Estimates from a network trained on simulations for real and hypothetical materials (not simulated directly)

Formula & Space group & Method & Shear elastic modulus [GPa] \\
\hline
RbCaI3 & Pnma & ML-r²SCAN+rVV10 & 7.7 \\
Mg$_4$Mn$_2$Sc$_2$Se$_6$V & I4mm, #107 & ML-r2SCAN & 41.9 \\
AlNbNiPd & P4mm, #99 & ML-r2SCAN & 69 \\
Ga10CuPt12Au & Fmmm & ML-r2SCAN & 54 \\
Ag$_3$AlCa$_3$ & C2/m, #12 & ML-r2SCAN & 15.2 \\
low-temperature Ir$_2$LaSi$_2$ & - & ML-r²SCAN+rVV10 & 108 \\
AsO$_8$RbV$_2$ & P$\bar{3}$, #147 & ML-r2SCAN & 22.7 \\
ordered Nb$_2$W$_{2.5}$Mo$_{0.5}$ & P4/mmm, #123 & ML-r2SCAN & 95 \\
B$_7$CHf$_3$PdZr & P4/nmm, #129 & ML-r2SCAN & 168 \\
SrPrC$_{2}$S$_{2}$N$_{3}$ & I$\bar{4}$ & ML-r2SCAN & 21.6 \\
Li$_4$Sb$_3$Se$_8$Y & R$\bar{3}$m, #166 & ML-r2SCAN & 26.9 \\
BiLa$_2$O$_{12}$V$_3$ & C2/c, #15 & ML-r2SCAN & 38.8 \\
FeMgMn$_6$N$_2$ & P4/mmm, #123 & ML-r2SCAN & 82 \\
Au$_2$BaMgSn & I$\bar{4}$m2, #119 & ML-r2SCAN & 20.8 \\
Ag$_6$GaZn & P4/mmm, #123 & ML-r2SCAN & 23.7 \\
Sc$_{13}$Ti$_2$ & P$\bar{1}$, #2 & ML-r2SCAN & 32.0 \\
AuCaLa$_3$Mg$_6$Ni$_2$ & P2$_1$/m, #11 & ML-PBEsol & 20.3 \\
HSr$_2$Te$_{10}$ & Cmm2, #35 & ML-r2SCAN & 11.0 \\
Cu$_2$LaRuSr & P4/mmm, #123 & ML-r2SCAN & 22.5 \\
La$_5$Si$_3$Y & Cccm, #66 & ML-r2SCAN & 25.7 \\
Ga3O6Bi & Cm & ML-r²SCAN+rVV10 & 50 \\
GaIn$_3$Pd$_2$Sc$_2$ & Cm, #8 & ML-r2SCAN & 41.6 \\
H$_{12}$Mn$_{18}$O$_{14}$Y$_2$ & P$\bar{1}$, #2 & ML-r²SCAN+rVV10 & 34.8 \\
As$_2$Cu$_3$Ge$_2$KS$_{11}$W & Pmm2, #25 & ML-r²SCAN+rVV10 & 14.1 \\